Estimates, from a fitted model

# ML-estimated characteristic Debye temperature [kelvins]; ML-estimated enthalpy of formation [eV per atom]; ML-estimated bulk modulus [gigapascals]; ML-estimated Vickers hardness H_V [GPa]
Sr₄Mn₂PdPt₂O₁₃: 360 -2.02 136 8
Mo₄ReNd₃: 210 0.04 113 4.2
Sc₀.₂₅Nb₀.₇₅Pd₃: 330 -0.47 199 4.3
K₀.₉₇O₀.₀₃: 93 -0.11 3.60 0.12
BaLa2NiO5: 330 -2.99 110 6.0
As2CaPt2: 210 -0.76 114 3.6
Cu₂O₄Sb₂Se₂Y: 260 -1.52 59 3.0
VMn3: 450 -0.17 126 6.2